Machine-learning estimates, not calculations

elemental silicon (Si), S–Co complex (S(Si)–Co(i)) by estimated HSE06 => binding energy of the complex (S(Si)[0] + Co(i)[+] ⇌ (S(Si)-Co(i))[+], energy released on pairing) 0.9 eV
monoclinic HfO2 [P21/c], Ag on Hf's site next to a vacancy of Hf by ML-estimated HSE06 => binding energy of the complex (Ag(Hf)[2-] + V(Hf)[4-] ⇌ (Ag(Hf)-V(Hf))[6-], energy released on pairing) -0.66 eV